# A fitted model's guesses for known or invented materials

- Ni3Li4Si5O16 (Cm): ML-r2SCAN+U modulus of elasticity in shear 44.8 GPa